# Learned estimates of DFT results (not first-principles results)

[ML-HSE06] Mg3W2O7 (Fmmm): high-frequency dielectric constant ε∞ = 4.63
[ML-r²SCAN] SiO2/HfO2 (amorphous, oxide dipole layer with B/Gd = 75/25) (remark: a learned potential made the glass; this method failed a lab check; the HfO2 is largely crystalline): ΔVt = -0.263 V
[ML-r²SCAN] Na23N8H (P3m1), (10-10) surface: surface energy σ = 0.28 J/m2
[ML-PBE0] monoclinic Ac1 Al1 O6 Sr1 Ti1 (P21/m) (remark: without LO-TO splitting): highest phonon wavenumber at q = 0 (without LO–TO splitting) = 815 cm-1
[ML-r2SCAN+rVV10] amorphous Nb74Si14Sr12 oxynitride with 50% N (remark: a learned potential made the glass): formation energy relative to the pure elements = -2.05 eV/atom
[an ML model of a dielectric-dependent hybrid + spin-orbit coupling] LaAl0.75Sc0.25O3/K0.5Ag0.5NbO3 on PbSnO3(001) (remark: this method failed a lab check): conduction band offset of K0.5Ag0.5NbO3 with respect to LaAl0.75Sc0.25O3 = -2.82 eV
[ML-r2SCAN+rVV10] LiNbO3(11−20) (lithium niobate structure)–Ag(001) interface (remark: this method failed a lab check): work of separation (WoS) = 0.65 J/m2
[ML-r²SCAN] orthorhombic iron sulfide (Fe2S3) (Pmmn): formation energy per atom = -0.46 eV/atom